Surrogate-model predictions

formula  theory  remark  work of separation W_sep [J/m²]
interface between Al (111) and C-terminated WC (0001) (tungsten carbide type)  ML-estimated r²SCAN+rVV10  this method has passed no lab check, and failed one on pairs that react  5.65